Calculated results with some random noise added

compound  symmetry  case  functional  remark  result
α-Al2O3  R-3c  interstitial O beside a Cl_O substitution  approximate HSE06  -  +1/-1 charge-state transition energy above the VBM 4.19 eV
wurtzite AlN  -  nearest-neighbour pair of the Si_Al substitutional defect and the S-on-N substitution  approximate HSE06  at or just beyond a band edge in HSE06  transition level above valence band (0/-2) 5.75 eV
alpha-quartz SiO2  P3221  F atom at an interstitial site  approximate HSE06  F_i can rearrange into a lower defect  (0/-1) level measured from the valence band maximum 1.67 eV